Machine-learning estimates, not calculations

ferroelectric orthorhombic HfO2, complex formed by Cd substituting for Hf and F substituting for O (CdHf–FO) by ML-predicted HSE06 => binding energy (positive if they attract) (Cd_Hf(+1) + F_O(+1) → Cd_Hf–F_O(+2)) 0.32 eV
wurtzite AlN, complex formed by Fe substituting for Al and C in an interstitial position (Fe_{Al}–C_{i}) by ML-estimated HSE06 => binding energy (positive if they attract) (Fe_Al(+1) + C_i(+2) → Fe_Al–C_i(+3)) 0.71 eV
monoclinic Ga2O3, complex formed by Al substituting for Ga and Sr substituting for Ga (AlGa–SrGa) by ML-predicted HSE06 => binding energy (positive if they attract) (Al_Ga(0) + Sr_Ga(-1) → Al_Ga–Sr_Ga(-1)) 0.06 eV
4H-SiC (P63mc), Ti on Si's site next to vanadium (V, which isn't a vacancy) on Si's site by ML-predicted HSE06 => binding energy (positive if they attract) (Ti_Si(0) + vanadium_Si(0) → Ti_Si–vanadium_Si(0)) 0.21 eV
alpha-quartz SiO2, complex formed by a vacant O site and H in an interstitial position (Va_{O}–H_{i}) by surrogate HSE06 => binding energy (positive if they attract) (v_O(0) + H_i(-1) → v_O–H_i(-1)) 0.18 eV
wurtzite GaN (P63mc), Re on Ga's site next to interstitial Ni by ML-estimated HSE06 => binding energy (positive if they attract) (Fermi level at the conduction band's bottom) 0.81 eV
c-BN, complex formed by Zr substituting for B and Ni in an interstitial position (Zr_{B}–Ni_{i}) by ML-HSE06 => binding energy (positive if they attract) (Fermi level at mid-gap) 0.57 eV
monoclinic ZrO2 (P21/c), Si on Zr's site next to interstitial H by ML-estimated HSE06 => binding energy (positive if they attract) (Si_Zr(0) + H_i(-1) → Si_Zr–H_i(-1)) 1.48 eV